Machine-learning estimates, not calculations

Calculations on the P63/mmc Mg(10-11)/I4/mmm Ca4P2O(110) interface with ML-predicted r²SCAN+rVV10 (remark: this method failed a lab check: work of separation) yield a work of separation of 0.7 J/m².
With ML-predicted r²SCAN+rVV10, we obtain for the Immm Nb3B4(101)/P63/mcm Zr5Al3C(10-10) interface a work of separation of 4.29 J/m².
With ML-predicted r²SCAN+rVV10, we obtain for the P4/mmm FePd(001)/R-3 Pd20Te7(11-20) interface a work of separation of 3.45 J/m².
With ML-predicted r²SCAN+rVV10, we obtain for a Zr(0001)/TaN-terminated Ta2N(11−21) stack (remark: this method has passed no lab check, and failed one on pairs that react) a work of separation of 4.4 J/m².
Calculations on the Pm-3m YPd3(100)/Fm-3m ThO2(111) interface with ML-predicted r²SCAN+rVV10 (remark: this method failed a lab check: work of separation) yield a work of separation of 1.05 J/m².
Calculations on the P63/mmc MnAs(10-11)/P2/c InNbO4(010) interface with ML-predicted r²SCAN+rVV10 (remark: this method failed a lab check: work of separation) yield a work of separation of 1.01 J/m².
Calculations on Fm-3m VN(100) on P4/mmm CoPt(001) with ML-predicted r²SCAN+rVV10 yield a work of separation of 3.62 J/m².
With ML-predicted r²SCAN+rVV10, we obtain for the Cmcm ScGe2(010)/I41/amd TiO2(112) interface (remark: this method failed a lab check: work of separation) a work of separation of 1.97 J/m².
With ML-predicted r²SCAN+rVV10, we obtain for AgMg(110) on Pd2Si(11−21) (Fe2P structure) (remark: this method has passed no lab check, and failed one on pairs that react) a work of separation of 2.35 J/m².
With ML-predicted r²SCAN+rVV10, we obtain for the Pnma BaH2(001)/I4/mmm SnF4(001) interface a work of separation of 0.87 J/m².
Calculations on the Fd-3m ZrMo2(110)/Im-3m Li(110) interface with ML-predicted r²SCAN+rVV10 yield a work of separation of 2.08 J/m².
Calculations on P63/mmc RhTe(10-11) on P63/mmc BaAgP(0001) with ML-predicted r²SCAN+rVV10 (remark: this method failed a lab check: work of separation) yield a work of separation of 1.16 J/m².
With ML-predicted r²SCAN+rVV10, we obtain for the Cmcm BaPd(111)/Pnma NiSi(111) interface a work of separation of 2.52 J/m².
Calculations on the P-31m Ta2N(11-2-1)/P212121 BaSiO3(001) interface with ML-predicted r²SCAN+rVV10 (remark: this method failed a lab check: work of separation) yield a work of separation of 1.41 J/m².
With ML-predicted r²SCAN+rVV10, we obtain for the Pnma TiB(001)/P213 CoSi(110) interface a work of separation of 4.27 J/m².
Calculations on the Pnma NiGe(101)/Fm-3m YSe(100) interface with ML-predicted r²SCAN+rVV10 yield a work of separation of 1.95 J/m².
Calculations on an Al(111)/PbF2(110) stack with ML-predicted r²SCAN+rVV10 (remark: this method failed a lab check: a work of adhesion's change between two substrates) yield a work of separation of 0.76 J/m².
With ML-predicted r²SCAN+rVV10, we obtain for the Pm-3m SrHg(110)/Fd-3m Si(110) interface (remark: this method failed a lab check: work of separation) a work of separation of 2.15 J/m².
Calculations on the Fd-3m LaRu2(110)/Pnma NaMgF3(001) interface with ML-predicted r²SCAN+rVV10 (remark: this method failed a lab check: work of separation) yield a work of separation of 0.9 J/m².
With ML-predicted r²SCAN+rVV10, we obtain for P6222 NbSi2(0001) on P21/c As2Se3(010) (remark: this method failed a lab check: work of separation) a work of separation of 1.17 J/m².
With ML-predicted r²SCAN+rVV10, we obtain for the P3121 GeO2(10-10)/R-3m NaScO2(0001) interface a work of separation of 1.26 J/m².
Calculations on the I4/mmm Sr4P2O(101)/P3121 AlPO4(0001) interface with ML-predicted r²SCAN+rVV10 yield a work of separation of 2.16 J/m².
Calculations on the P63/mmc AlTi4N3(0001)/Fd-3m PrMg2(111) interface with ML-predicted r²SCAN+rVV10 yield a work of separation of 2.75 J/m².
With ML-predicted r²SCAN+rVV10, we obtain for the P63/mmc Ti3SiC2(0001)/Pnnm CuSe2(010) interface a work of separation of 4.08 J/m².
Calculations on the Fm-3m TiC(100)/P42/ncm AuBr(001) interface with ML-predicted r²SCAN+rVV10 (remark: this method failed a lab check: work of separation) yield a work of separation of 0.36 J/m².
Calculations on the Im-3m Li(110)/R-3m KErTe2(10-14) interface with ML-predicted r²SCAN+rVV10 (remark: this method failed a lab check: work of separation) yield a work of separation of 0.9 J/m².
Calculations on the I4/mcm Mo2B(211)/P-6m2 WC(10-11) interface with ML-predicted r²SCAN+rVV10 yield a work of separation of 5.22 J/m².
With ML-predicted r²SCAN+rVV10, we obtain for a Cd(0001)/NiSi2(111) stack (remark: this method has passed no lab check, and failed one on pairs that react) a work of separation of 1.29 J/m².
With ML-predicted r²SCAN+rVV10, we obtain for the Fm-3m TbAs(100)/R32 Ni3Se2(01-12) interface a work of separation of 0.77 J/m².
With ML-predicted r²SCAN+rVV10, we obtain for the Cmcm CaAg(010)/Pnma LaBO3(011) interface (remark: this method failed a lab check: work of separation) a work of separation of 1.34 J/m².
Calculations on the Pnma Ru2Si(010)/Pbcn V2C(110) interface with ML-predicted r²SCAN+rVV10 yield a work of separation of 5.07 J/m².
With ML-predicted r²SCAN+rVV10, we obtain for the P63mc Ru7B3(10-10)/P-3m1 Ta2C(10-10) interface a work of separation of 6.03 J/m².